Approximate values from a learned model for known or invented materials.

According to ML-DFT (r2SCAN), PdTe on 4H-SiC(0001) has an interfacial energy of 1.21 J m-2.
According to ML-DFT (r2SCAN), HfRh3 in contact with ZnO(0001) has an interfacial energy of -0.78 J m-2.
At the ML-DFT (r2SCAN) level, Ti2N in contact with diamond(110) shows an interfacial energy of 3.66 J m-2.
According to ML-DFT (r2SCAN), YRh5 in contact with AlP(001) has an interfacial energy of -0.88 J m-2.
According to ML-DFT (r2SCAN), ScB2 on c-BN(110) has an interfacial energy of 3.61 J m-2.
At the ML-DFT (r2SCAN) level, TiGa3 in contact with Si(111), with segregated Ca shows an interfacial energy of 0.78 J m-2.
According to ML-DFT (r2SCAN), ZrRh3 on GaP(001) has an interfacial energy of -0.15 J m-2.
At the ML-DFT (r2SCAN) level, ScIn3 on Cd2SeTe(110) shows an interfacial energy of -0.04 J m-2.
At the ML-DFT (r2SCAN) level, WN in contact with Ga2AsSb(001) shows an interfacial energy of -1.02 J m-2.
At the ML-DFT (r2SCAN) level, Ni in contact with InAlAs2(001) shows an interfacial energy of 0.78 J m-2.
According to ML-DFT (r2SCAN), TiAl in contact with AlAs(001) has an interfacial energy of 0.69 J m-2.
At the ML-DFT (r2SCAN) level, NiAl in contact with AlGaN2(0001) shows an interfacial energy of 1.55 J m-2.
At the ML-DFT (r2SCAN) level, Y3Ge5 on α-Ga2O3(0001) shows an interfacial energy of -3.49 J m-2.
According to ML-DFT (r2SCAN), TiNi3 in contact with InP(110) has an interfacial energy of 0.85 J m-2.
According to ML-DFT (r2SCAN), Sc5Si3 in contact with Si(110) has an interfacial energy of 0.71 J m-2.
At the ML-DFT (r2SCAN) level, Ca on AlN(0001) shows an interfacial energy of 1.14 J m-2.